Within ML-r2SCAN+rVV10, the (116) face of Na2AgAsS4 (space group I-4) is found to have a surface energy of 0.41 J/m².